Properties predicted by machine learning for known or invented materials (not calculations)

When triclinic CaMoF6 (space group P-1) is calculated with ML-PBEsol+U (remark: without LO-TO splitting), the highest Γ-point phonon frequency is 616 cm^-1. When tetragonal Sc2HfPtOs4 (space group I4/mmm) is calculated with ML-r²SCAN, the predicted E_gap is 0.00 eV. When amorphous SiO2/HfO2 with an oxide layer of 75% Al and 25% Mo is calculated with ML-r²SCAN (remark: a learned potential made the glass; this method failed a lab check; the HfO2 is largely crystalline), the threshold voltage shift ΔVth is 0.130 V. We ran ML-r2SCAN with HSE06 band edges on Ag vacancy in Ag2InBS4 (space group I-4) (remark: further charges may be stable) and found that its (0/1−) acceptor level above the valence band is 0.09 eV. When orthorhombic DyPtAl (space group Pnma) is calculated with ML-r²SCAN, the ħω_p is 3.64 eV. We ran ML-r²SCAN on the (10-14) surface of Li2Ti3N4 (space group R-3m) and found that its γ_surf is 1.08 J/m2. When cubic MnAc3S4 (space group P-43m) is calculated with ML-r²SCAN, the ħω_p is 1.71 eV. We ran ML-r2SCAN+rVV10 on monoclinic C14H14ClBr3S2 (space group P2_1) and found that its effective mass of electrons is 5.8 m₀. When P on S's site in Cu2ZnGeS4 (space group Pmn21) (in the growth that favours it most) is calculated with ML-r2SCAN with HSE06 band edges (remark: further charges may be stable), the midgap formation energy is 0.96 eV. When largely disordered PtY on top of a-ZrO2, interfacial oxygen 2 nm⁻² is calculated with ML-r²SCAN (remark: a learned potential made the glass), the unrelaxed work of adhesion is 4.24 J/m2. When Ni replacing Zn (Ni_Zn) in orthorhombic ZnAlPSe (space group Pmn2_1) is calculated with an ML model of the study of a defect (r2SCAN, against HSE06's band edges, with one trapped carrier's self-interaction removed) (remark: further charges may be stable), the formation energy of the defect with the Fermi level at mid-gap, under growth conditions that favour it is 0.99 eV. When hexagonal PrCaIn (space group P-62m) is calculated with ML-r²SCAN, the intrinsic resistivity at 300 K is 91 μΩ·cm. When the interface between Mg2La and Si(110) is calculated with ML-r2SCAN with HSE06 band edges (remark: this method failed a lab check), the barrier height ΦBn is 0.42 eV. When glassy Lu2O3-MgO-In2O3-WO3 (31.2 mol% MgO, 14.1 mol% In2O3 and 12.5 mol% WO3, balance Lu2O3) is calculated with ML-r2SCAN+rVV10 (remark: a learned potential made the glass), the elastic modulus is 112 GPa. When Cu3Ti on top of a-SiO2 is calculated with ML-r²SCAN (remark: a learned potential made the glass), the unrelaxed work of adhesion is 0.99 J/m2. We ran ML-r²SCAN on amorphous SiO2/HfO2 with an oxide layer of 75% V and 25% B (remark: a learned potential made the glass; this method failed a lab check; the HfO2 is largely crystalline) and found that its threshold voltage shift ΔVth is -0.206 V.